Surrogate-model predictions

Crystal & Case & Functional & Migration barrier [eV] \\
\hline
monoclinic hafnium(IV) oxide & V_O-mediated As_O diffusion, triply positive & estimated r²SCAN & 2.69 \\
corundum aluminum(III) oxide & diffusion of interstitial Zn, net charge 0 & ML-predicted r²SCAN & 1.32 \\